About these data: all values are estimated by a machine-learned model of the named method and are neither calculated nor measured. Some random noise has been added.

We consider substitutional S sitting between the YPb3 film and the Ge(001) surface (remark: an idealized interface), for which the estimated r2SCAN solute segregation energy (energy with the dopant at its preferred interface site less that with it in the semiconductor) is about -3.5 eV.
Estimated r2SCAN+rVV10 puts the relaxed film-substrate work of separation for Ta(110) on TiSi2(010) (C54 structure) with an amount of O equivalent to 0.81 ML trapped beneath the film (remark: this method has passed no lab check, and failed one on pairs that react) at 1.70 J/m².
For the neutral complex binding energy for S at a site normally held by N immediately neighbouring substitutional Pt on the Al site in wurtzite AlN, the estimated HSE06 value is 2.0 eV.
In the case of the nearest-neighbour pair of Co on the Ge sublattice and interstitial Ru in GeO2 (P3121), the complex binding energy (sum of the two neutral formation energies minus that of the neutral pair) from estimated HSE06 is 5.35 eV.
We consider the CuAu(101)/Ta2C(01-11) (anti-CdI2 structure) stack with C impurities at 1.9e14 cm⁻² between the layers (remark: this method has passed no lab check, and failed one on pairs that react), for which the estimated r2SCAN+rVV10 relaxed work of separation (impurity left on the energetically preferred surface) is 2.8 J/m².
With estimated r2SCAN+rVV10, the work of separation after relaxation for the interface between Sb(0001) and Ta2C(01-11) (anti-CdI2 structure) containing Zr at a dose of 1.1e15 cm^-2 (remark: this method has passed no lab check, and failed one on pairs that react) is about 2.6 J/m².
The estimated r2SCAN+rVV10 prediction for the work of separation (relaxed, with the impurity staying on whichever surface gives the lower energy) of the Ag(001)-on-WSi2(001) (molybdenum disilicide structure) interface carrying 2.2 atoms/nm² of B (remark: this method has passed no lab check, and failed one on pairs that react) is 2.2 J/m².
Density functional theory with estimated r2SCAN puts the interfacial dopant segregation energy for the Sr5Ge3/Si(110) heterointerface hosting C substituting for Si (remark: an idealized interface) at -1.2 eV.
